* Co (0001) in contact with LaInO3 (010): ML-r2SCAN+rVV10 (remark: this method failed a lab check) separation work 2.4 J/m²
* Pb (111) in contact with ScPO4 (100): ML-r2SCAN+rVV10 (remark: this method failed a lab check) separation work 0.4 J/m²
* Ru (0001) in contact with PbWO4 (001): ML-r2SCAN+rVV10 (remark: this method failed a lab check) separation work 1.1 J/m²
* Rh (001) in contact with TaN-terminated Ta2N (−12−11): ML-r2SCAN+rVV10 (remark: this method failed a lab check) separation work 5.3 J/m²